Ir(001) on C(001) (diamond structure) by ML-r2SCAN+rVV10 with HSE06 band edges → Schottky barrier Φn 4.47 eV
Re(0001) on MgAl2O4(001) (spinel structure) by ML-r2SCAN+rVV10 with HSE06 band edges → Schottky barrier Φn 3.29 eV
CuZn(110)/corundum-structured In2O3(11−20) by ML-r2SCAN+rVV10 with HSE06 band edges → Schottky barrier Φn -0.44 eV
NiAl(110) on SnO2(110) (rutile structure) by ML-r2SCAN+rVV10 with HSE06 band edges → Schottky barrier Φn -0.32 eV
Ce(001)/YVO4(100) by ML-r2SCAN+rVV10 with HSE06 band edges → Schottky barrier Φn 0.23 eV
Ag(001) on KMgF3(110) (cubic perovskite structure) by ML-r2SCAN+rVV10 with HSE06 band edges → Schottky barrier Φn 3.33 eV
Sb(0001)/BaO(110) by ML-r2SCAN+rVV10 with HSE06 band edges → Schottky barrier Φn 0.87 eV
Co(0001)/baddeleyite-structured HfO2(001) by ML-r2SCAN+rVV10 with HSE06 band edges → Schottky barrier Φn 1.80 eV
Mo(110)/ZnO(10−10) by ML-r2SCAN+rVV10 with HSE06 band edges → Schottky barrier Φn -0.16 eV
Be(0001)/Sc2O3(110) by ML-r2SCAN+rVV10 with HSE06 band edges → Schottky barrier Φn 2.02 eV
Re(0001)/Hf-ended SrHfO3(010) by ML-r2SCAN+rVV10 with HSE06 band edges → Schottky barrier Φn 2.38 eV
Ag(001)/MgGa2O4(001) by ML-r2SCAN+rVV10 with HSE06 band edges → Schottky barrier Φn 1.33 eV
Nb(110)/LaGaO3(120) by ML-r2SCAN+rVV10 with HSE06 band edges → Schottky barrier Φn 1.74 eV
Ir(001)/GaN(10−10) by ML-r2SCAN+rVV10 with HSE06 band edges → Schottky barrier Φn 1.65 eV
Ir(111)/Nb2O5(110) by ML-r2SCAN+rVV10 with HSE06 band edges → Schottky barrier Φn 1.49 eV
CuAu(101)/baddeleyite-structured ZrO2(001) by ML-r2SCAN+rVV10 with HSE06 band edges → Schottky barrier Φn 1.46 eV